## nickel yttrium phosphide (Ni₇YP₂) [Fmm2], (111) facet
ML-RPBE results
RPBE adsorption energy of CO: -1.80 eV